At the ML-r²SCAN level, a neutral vacancy on the Cr sublattice (V_Cr) in Ba₃CrAsP₂ (P2₁) (under chromium-rich conditions) shows a formation energy of 1.7 eV.
At the ML-r2SCAN+rVV10 level, a neutral vacancy on the Ag sublattice (V_Ag) in ordered Cs₀.₅Rb₀.₅Ag₃Te₂ (C2/m) (under silver-rich conditions) shows a formation energy of 0.1 eV.
According to ML-r2SCAN+rVV10, a neutral vacancy on the Se sublattice (V_Se) in Cu₂SnSeS₂ (Cc) (under selenium-rich conditions) has a formation energy of 1.5 eV.
According to ML-r²SCAN, a neutral vacancy on the Cu sublattice (V_Cu) in ThCu₂ (P6/mmm) (under copper-rich conditions) has a formation energy of 1.0 eV.
According to ML-r²SCAN, a neutral N vacancy in K3Mo8N12 (C2/m) (N-rich) has a formation energy of 1.4 eV.
At the ML-r²SCAN level, a neutral Ni vacancy in Mn6Ni2PtRh27 (P312) (Ni-rich) shows a formation energy of 1.7 eV.
According to ML-r²SCAN, a neutral Ir vacancy in CaFeIrP2 (I-4m2) (Ir-rich) has a formation energy of 1.1 eV.
At the ML-r²SCAN level, a neutral Li vacancy in LiSiAsTe (Pca21) (Li-rich) shows a formation energy of 2.4 eV.
At the ML-r²SCAN level, a neutral vacancy on the Zr sublattice (V_Zr) in Zr₆Co₆C (Fd3̄m) (under zirconium-rich conditions) shows a formation energy of 3.1 eV.
At the ML-r²SCAN level, a neutral vacancy on the Cu sublattice (V_Cu) in PdCu₂Sb₂ (Pmn2₁) (under copper-rich conditions) shows a formation energy of 0.1 eV.
According to ML-r²SCAN, a neutral vacancy on the Ta sublattice (V_Ta) in Ta₂SiBi (P6₃/mmc) (under tantalum-rich conditions) has a formation energy of 1.1 eV.
At the ML-r²SCAN level, a neutral vacancy on the C sublattice (V_C) in Mn₃ZnC (Pm3̄m) (under carbon-rich conditions) shows a formation energy of 0.8 eV.
At the ML-r²SCAN level, a neutral Ba vacancy in Ba3Sc2Al20 (Pmm2) (Ba-rich) shows a formation energy of 2.6 eV.
At the ML-r²SCAN level, a neutral O vacancy in Tm2Te5O13 (P-1) (O-rich) shows a formation energy of 2.9 eV.
According to ML-r²SCAN, a neutral vacancy on the Al sublattice (V_Al) in Mg₂Al₂O₅ (Pnma) (under aluminum-rich conditions) has a formation energy of 12.1 eV.
At the ML-r²SCAN level, a neutral vacancy on the Cr sublattice (V_Cr) in Ca₃Cr₃O₁₁ (Pn3̄) (under chromium-rich conditions) shows a formation energy of 8.7 eV.